# Output of a DFT surrogate (not simulated directly)

crystal, symmetry, theory, remark, result
Sb31Se36Te33 glass, -, ML-r2SCAN+rVV10, a learned potential made the glass, modulus of elasticity 20 GPa
HfTaSe4, P21/m, ML-r2SCAN+rVV10, -, predicted electronic band gap 0.0 eV
Cs2Ti6GeS13O2, P21/m, ML-DFT-r2SCAN, -, r2SCAN high-frequency relative permittivity 6.5
RbKAg4Te2Se, C2/m, ML-r2SCAN+rVV10, -, formation energy -0.5 eV/atom